Q: What does ML-r2SCAN+rVV10 give for orthorhombic Nb2HfSe6 in P2_12_12?
A: The rms Fermi velocity is 2.53 ×10⁵ m/s.